# Learned estimates of DFT results

crystal; space group; theory; remark; result
Na3UCl7; P1; ML-r2SCAN+U; -; mean electron effective mass 28 electron masses
BCN glass (atomic ratio B:C:N = 44:28:28, ρ = 2.855 g/cm³); -; ML-r2SCAN+rVV10; a learned potential made the glass; Young's modulus 452 GPa